Q: What does ML-r²SCAN give for monoclinic Mn₆Ge₂CO [P2₁/c]?
A: The slope of ln(magnetic moment) vs. ln(volume) is 0.78.